Estimates for ideal, clean interfaces

formula  theory  remark  result
P63/mmc C(0001) on Fm-3m Ni(100)  ML-r2SCAN+rVV10  -  work of separation (WoS) 0.88 J m⁻²
Pmmn Cu3Sn(100) on I41/amd LuPO4(100)  ML-r2SCAN+rVV10  this method failed a lab check: work of separation  work of separation (WoS) 0.44 J m⁻²
fcc Cu (111) grown on hexagonal Ru (0001)  ML-r2SCAN+rVV10  -  work of separation (WoS) 3.94 J m⁻²
RuAl (110)/ZnTiO$_{3}$ (10$\bar{1}$4) interface  ML-r2SCAN+rVV10  this method failed a lab check: a work of adhesion's change between two substrates  interfacial cleavage energy 1.69 J m⁻²